## Ca2Pt(CN)4 (Imma)
ML-r2SCAN meta-GGA results
total infrared intensity: 5027 km/mol

## Li3HTe (Pm-3m)
ML-r2SCAN meta-GGA results
electron density of states mass: 1.22 m_e

## Ba<sub>3</sub>AlO<sub>5</sub> (I4/mcm)
ML-r2SCAN meta-GGA results
net magnetic moment: 0.131 μB per atom

## Ba<sub>3</sub>SiO<sub>5</sub> (I4/mcm)
ML-r²SCAN shifted to the HSE06 gap results
refractive index at 589 nm (across c): 1.87

## La<sub>2</sub>W<sub>3</sub>O<sub>12</sub> (C2/c)
ML-HSE06 hybrid DFT results
electronic polarisability: 28.3 Å³ per formula unit

## CaAl<sub>5</sub>Ge<sub>2</sub> (Immm)
ML-r2SCAN meta-GGA results
highest plasma frequency: 5.80 eV

## Ba<sub>2</sub>Mg<sub>2</sub>BiSb (P-6m2)
ML-r²SCAN+rVV10 results
interband ε2 (2 eV): 9.2

## TiTa2Ge6 (C222)
ML-r2SCAN meta-GGA results
mean interband ε2 from 800 to 2500 nm: 27.9